# Values estimated by a neural network for materials that may not exist (not first-principles results)

With ML-HSE06+D3, we obtain for trigonal Fe₃P₂S₈ (P3̄m1, trigonal) a predicted direct band gap of 2.36 eV.
Calculations on monoclinic LuPaNbInO₈ (C2/c, monoclinic) with ML-HSE06 hybrid DFT yield a predicted direct band gap of 4.62 eV.
Calculations on monoclinic Sr₂Mn₃O₉F (P2₁, monoclinic) with ML-r2SCAN+U yield a predicted direct band gap of 1.31 eV.
With ML-HSE06 hybrid DFT, we obtain for triclinic Cs₂NaTlV₃Au₃O₁₅ (P1, triclinic) a predicted direct band gap of 3.38 eV.
Calculations on monoclinic Sr₃Sb₄O₆F₆ (Cm, monoclinic) with ML-r2SCAN meta-GGA yield a predicted direct band gap of 3.43 eV.
Calculations on triclinic C₁₄H₁₆Pb₄O₃ (P1̄, triclinic) with ML-HSE06 hybrid DFT yield a predicted direct band gap of 3.56 eV.
Calculations on tetragonal NaBa₄In₂B₈O₁₈Br₃ (P4₂nm, tetragonal) with ML-r2SCAN0 yield a predicted direct band gap of 5.79 eV.
With ML-HSE06 hybrid DFT, we obtain for C10H8N2O2S2Sn (P-1) a predicted direct band gap of 3.23 eV.
With ML-HSE06 hybrid DFT, we obtain for tetragonal Ga₃SbAs₂ (I4̄m2, tetragonal) a predicted direct band gap of 0.95 eV.
Calculations on Ag2NaAsTeSe3 (Pmn21) with ML-r2SCAN meta-GGA yield a predicted direct band gap of 0.68 eV.
Calculations on Gd2O2(SO4) (I-42m) with ML-HSE06 hybrid DFT yield a predicted direct band gap of 6.96 eV.
Calculations on tetragonal Sr₃Hg₃Ge₆As₈P₄ (I4̄, tetragonal) with ML-HSE06 hybrid DFT yield a predicted direct band gap of 0.65 eV.
With ML-r2SCAN+rVV10, we obtain for monoclinic cesium tin lead chloride (Cs₂SnPb₂Cl₁₆) (P2/c, monoclinic) a predicted direct band gap of 1.71 eV.
With ML-HSE06 hybrid DFT, we obtain for triclinic CrGe₁₁O₂₅ (P1, triclinic) a predicted direct band gap of 3.35 eV.
Calculations on K2BeZn4O7 (Pmn21) with ML-HSE06 hybrid DFT yield a predicted direct band gap of 3.20 eV.
With ML-HSE06 hybrid DFT, we obtain for monoclinic Mg₂(BF₄)F₃ (P2₁/c, monoclinic) a predicted direct band gap of 9.42 eV.
With ML-r2SCAN+rVV10, we obtain for orthorhombic Cr₁₁Si₂₄Te (F222, orthorhombic) a predicted direct band gap of 0.42 eV.
Calculations on Ba2PI (R-3m) with ML-r2SCAN+rVV10 yield a predicted direct band gap of 1.55 eV.
Calculations on monoclinic CaCoAs₂O₇ (P2₁/c, monoclinic) with ML-HSE06 hybrid DFT yield a predicted direct band gap of 4.15 eV.
Calculations on monoclinic Sr₂Sc₄NiTe₂O₁₆ (C2, monoclinic) with ML-r2SCAN+U yield a predicted direct band gap of 2.00 eV.
With ML-HSE06 hybrid DFT, we obtain for hexagonal Ba₃Ag₃SbP₂ (P6̄2m, hexagonal) a predicted direct band gap of 0.47 eV.
With ML-r2SCAN+rVV10, we obtain for orthorhombic GeO(N₂O₄) (Pnna, orthorhombic) a predicted direct band gap of 2.77 eV.
With ML-r2SCAN+U+rVV10, we obtain for trigonal TaFe₄BiSb₂O₁₂ (P3̄, trigonal) a predicted direct band gap of 1.71 eV.
Calculations on K3Ta2S11 (P21/c) with ML-r2SCAN+rVV10 yield a predicted direct band gap of 1.88 eV.